Properties predicted by machine learning (not calculations).

In0.125Al0.875As0.125Sb0.875/In0.25Ga0.75As0.375Sb0.625, coherently strained to (001)-oriented InP0.5625Sb0.4375
functional: ML-HSE06 + spin-orbit coupling
remark: this method failed a lab check
hole barrier from In0.125Al0.875As0.125Sb0.875 into In0.25Ga0.75As0.375Sb0.625: -0.35 eV

ordered FeSb0.75As0.25 in #25
functional: ML-HSE06
predicted band-gap energy: 0.00 eV

amorphous Al46Hf32Ta22 oxide
functional: ML-r2SCAN
remark: a learned potential made the glass
low-frequency dielectric constant: 14.1

PdSr3Si2 in #14
functional: ML-PBEsol
predicted band-gap energy: 0.00 eV

Al3VSr2 in #166, (11-20)-oriented surface
functional: ML-PBEsol
WF: 3.34 eV

CsRuC2O6 in #148
functional: ML-r2SCAN+U
effective mass of electrons: 6.5 m₀

ZnTbAsO in #129
functional: ML-r2SCAN+rVV10
formation energy per atom: -2.08 eV per atom

Bi2Sn2Zn3O10 in #107, (101)-oriented surface
functional: ML-PBEsol
E_vac − E_VBM: 5.71 eV

TiSi2(001) (Cmcm) on Cu2O(111) (Pn-3m)
functional: ML-r2SCAN+rVV10 with HSE06 band edges
remark: this method failed a lab check
ΦBn: 0.78 eV

LiPdSn2 in R3m
functional: ML-r2SCAN
intrinsic resistivity at 300 K: 15.5 uOhm cm

MoVO3 in Pm-3m, (100) surface
functional: ML-r2SCAN
surface energy per unit area: 1.06 J m⁻²

ZnSe(110) (F-43m)/ZnF2(100) (P4_2/mnm) interface
functional: ML-r2SCAN+rVV10
remark: this method failed a lab check
work of separation (WoS): 0.53 J m⁻²

Au3Pd3Y2 in #155
functional: ML-r2SCAN
predicted band-gap energy: 0.00 eV

ZnZrN2 in P3m1, V on N's site
functional: ML-r2SCAN with HSE06 band edges
remark: further charges may be stable
(0/1-) defect level above the top of the valence band: 2.08 eV

Mn3CaSb2P2 in #139
functional: ML-r2SCAN
bare plasma frequency ωpl: 2.60 eV

ZnIr2S5 in P21/m
functional: ML-r2SCAN and r2SCAN+rVV10
clamped-ion dielectric permittivity ε(∞): 11.5

amorphous Te-As-In-Se (22 at.% As, 13 at.% In and 11 at.% Se, balance Te)
functional: ML-HSE06
remark: a learned potential made the glass
predicted bandgap energy with band tails omitted: 1.44 eV

amorphous Zn40Ga29Cr20Sn11 oxide
functional: ML-r2SCAN+rVV10
remark: a learned potential made the glass
Young's modulus (Y): 92 GPa

amorphous Se-S-Ge (32 at.% S and 19 at.% Ge, balance Se)
functional: ML-r2SCAN with HSE06's shift
remark: a learned potential made the glass; this method failed a lab check
predicted Tauc gap: 1.96 eV

SiGe (18.75% Ge)/SiGe (46.875% Ge), coherently strained to (110)-oriented Si0.75Ge0.25
functional: ML-HSE06 + spin-orbit coupling
remark: this method failed a lab check
hole barrier from Si0.8125Ge0.1875 into Si0.53125Ge0.46875: -0.27 eV

RaSrSO in Cmmm, K on Ra's site, in the growth that favours it most
functional: ML-r2SCAN with HSE06 band edges
remark: further charges may be stable
energy of defect formation with the Fermi level at the gap centre: -0.28 eV

Na4LaCe3S8 in R-3m
functional: ML-r2SCAN
formation energy per atom: -2.10 eV per atom

face-centered tetragonal indium metal, dilute Al dopant
functional: ML-r2SCAN
impurity solution energy relative to its pure element: 0.55 eV

NaFeW2O8 (sodium iron double tungstate) in #15, (100)-oriented surface, from the bulk band edges
functional: ML-r2SCAN+U
E_vac − E_VBM: 6.53 eV

monolayer SnSe on Au(110)
functional: ML-r2SCAN+rVV10 with HSE06 band edges
remark: this method failed a lab check
ΦBn: 0.79 eV

LiCa2ReN4 in P21/m, interstitial Ca
functional: ML-HSE06
remark: further charges may be stable
(1+/0) defect level above the top of the valence band: 2.88 eV

Mg3Sb2(0001) (P-3m1)/Bi2O2Se(101) (I4/mmm) heterostructure
functional: ML-r2SCAN+rVV10 with HSE06 band edges
hole barrier from Mg3Sb2 into Bi2O2Se: 1.69 eV

Ga4LuNaS8 in #70, H_{i} center, under the most favorable growth conditions for the defect
functional: ML-r2SCAN with HSE06 band edges
remark: further charges may be stable
energy of defect formation with the Fermi level at the gap centre: 1.31 eV

2L-CuSiS3
functional: ML-r2SCAN+rVV10
remark: this method failed a lab check
reversible work of separation per unit interface area: 0.276 J m⁻²

a-HfO2 with a PbRh overlayer, interfacial oxygen 4.5 nm⁻²
functional: ML-r2SCAN
remark: a learned potential made the glass
unrelaxed work of separation: 2.15 J m⁻²

MgBaAsF in #129, Zr_{As} center
functional: ML-DD-RSH-CAM
remark: further charges may be stable
(0/1-) defect level above the top of the valence band: 2.11 eV

BiPd2Sm in #225
functional: ML-r2SCAN
remark: 4f levels left out
predicted band-gap energy: 0.00 eV